Estimated by a model fitted to DFT

Task: estimate the ML-r2SCAN+rVV10 result for hexagonal K₃Sb(0001) covered by cubic TiC(100) (remark: this method failed a lab check: work of separation).
Answer: work of separation per unit area 0.46 J/m2

Task: estimate the ML-r2SCAN+rVV10 result for Pnma SrNbO3(010) on Fm-3m ThSe(100).
Answer: work of separation per unit area 2.33 J/m2

Task: estimate the ML-r2SCAN+rVV10 result for cubic ZnS(111)A covered by orthorhombic AgCuS(001).
Answer: work of separation per unit area 1.59 J/m2

Task: estimate the ML-r2SCAN+rVV10 result for tetragonal SrS₂(100) covered by monoclinic HgCdO₂(11-1).
Answer: work of separation per unit area 0.99 J/m2

Q: What does ML-r2SCAN+rVV10 give for β-TeO₃(0001) covered by pyrite-type PdAs₂(111) (remark: this method failed a lab check: work of separation)?
A: The work of separation per unit area is 2.3 J/m2.

Q: What does ML-r2SCAN+rVV10 give for cubic SrMg(100) covered by H-phase Ti₂AlN(0001)?
A: The work of separation per unit area is 2.36 J/m2.

Task: estimate the ML-r2SCAN+rVV10 result for tetragonal NbAs(001) covered by tetragonal TiAl₃(101).
Answer: work of separation per unit area 4.28 J/m2

Q: What does ML-r2SCAN+rVV10 give for orthorhombic Si₂N₂O(110) covered by cubic Rb₂TeCl₆(100)?
A: The work of separation per unit area is 0.65 J/m2.

Task: estimate the ML-r2SCAN+rVV10 result for monoclinic Ga₂O₃(100) covered by orthorhombic Sr₃As₄(010).
Answer: work of separation per unit area 0.63 J/m2

Task: estimate the ML-r2SCAN+rVV10 result for orthorhombic BiTaO₄(110) covered by orthorhombic ZnSiN₂(100).
Answer: work of separation per unit area 1.55 J/m2

Task: estimate the ML-r2SCAN+rVV10 result for orthorhombic PdSi(011) covered by orthorhombic IrGe(001).
Answer: work of separation per unit area 3.39 J/m2

Q: What does ML-r2SCAN+rVV10 give for monoclinic Ni₃Sn₄(001) covered by cubic TaIr₃(100)?
A: The work of separation per unit area is 3.85 J/m2.